Calculated results with some random noise added

When a Si–W defect pair (SiHf–WHf) in Hf1 O4 Zr1 [#7] (atomically ordered alloy) is calculated with approximate DFT-HSE06, the transition level above valence band (+2/+1) is 2.94 eV.